Estimates, from a fitted model

Columns: ML-estimated band gap energy [electron volts]; ML-estimated bulk modulus K [GPa]
CoNdN2 | 0.54, 153
TbLu3Se6 | 1.5, 64
Cs4PdPb3I12 | 1.5, 12.5
KLi2(AsO3)3 | 5.0, 49.9
RbSc3.5In1.5S8 | 2.0, 63
CuIn0.94Ga0.06Se2 | 1.0, 57
Ag5Cd2ICl8 | 3.2, 27.7
Cu3NbS3.98Se0.02 | 2.6, 43.0
cubic In0.13Ga0.87As0.113P0.887 [F-43m] | 2.1, 82
VYS2O8 | 2.8, 51
Mg2Sb2O7 | 4.5, 167
Sr2BBrN1.8C0.2 | 3.1, 50.1
orthorhombic TbCl5O14 [Pnma] | 6.4, 22.3
CuK2Br4 | 1.7, 15.1
Li6Hg3As4S12 | 2.3, 32.3
VBO4 | 3.0, 34.4
CuK2Br2Cl2 | 1.8, 17.3
TbCsTe2 | 2.3, 28.9
Ca4P2F3 | 2.0, 60
cubic NbCeSr2O6 [Fm-3m] | 2.0, 124
Mo0.88W0.12S2 | 1.9, 54
Na0.0195Ag0.6305Bi0.45I2 | 1.6, 15.1
SnGaAsSe | 0.74, 40.3
AlNaCdO3 | 3.9, 88